Estimates from a network trained on simulations for possibly hypothetical materials.

Calculations on a hexagonal Re(0001) contact to hexagonal GaN(10$\bar{1}$0) with ML-r²SCAN+rVV10 with HSE06 band edges (remark: this method failed a lab check) yield an n-type SBH of 1.13 eV.